# Surrogate-model predictions (not simulated directly)

ML-r²SCAN run on Ba₂HfSnO₆ [Fm-3m] finished: vibrational free energy (1000 K) = -277 meV/atom
ML-r²SCAN run on Lu₂BeP₂O₉ [P-1] finished: vibrational free energy (1000 K) = -149 meV/atom
ML-r²SCAN run on Sc₆Ru₇Al₁₆ [Fm-3m] finished: vibrational free energy (1000 K) = -304 meV/atom
ML-r²SCAN+U run on V₄PdOF₂₁ [P2₁] finished: vibrational free energy (1000 K) = -260 meV/atom
ML-r²SCAN+rVV10 run on Ba₂ScGaSe₅ [Cmc2₁] finished: vibrational free energy (1000 K) = -457 meV/atom
ML-r²SCAN+rVV10 run on Fe₈RhS₈ [Fmmm] finished: vibrational free energy (1000 K) = -317 meV/atom
ML-r²SCAN+rVV10 run on Y₈Au₃Te₄Se [R-3m] finished: vibrational free energy (1000 K) = -495 meV/atom
ML-r²SCAN+U run on LaVO3 [Pnma] finished: vibrational free energy (1000 K) = -236 meV/atom